{"compound": "AuSbAs2", "space_group": "C2/m", "method": "ML-DFT-r2SCAN", "reflectivity (633 nm) [%]": 64}
{"compound": "AlSc7Y4La4O24", "space_group": "No. 1", "method": "ML-DFT-r2SCAN", "universal elastic anisotropy (A_U)": 0.08}
{"compound": "CuPoS2O8", "space_group": "No. 36", "method": "ML-r²SCAN+U", "V/N [A^3/atom]": 13}
{"compound": "MgYF5", "space_group": "No. 2", "method": "ML-DFT-r2SCAN", "infrared intensity sum [km/mol]": 2065}